NbGeSClO2 in Pm by ML-r²SCAN+rVV10 → upper limit of the phonon spectrum 806 cm-1